| Compound | Space group | Functional | Static relative permittivity |
|---|---|---|---|
| Nb2Pd3S8 | Pbam | ML-r2SCAN and r2SCAN+rVV10 | 14 |
| AlGd3S6 | #36 | ML-r2SCAN, with HSE06's ε∞ | 13 |
| Ag2BeS4Sn | #82 | ML-r2SCAN meta-GGA | 9 |
| LaNaS2 | #63 | ML-r2SCAN and r2SCAN+rVV10 | 14 |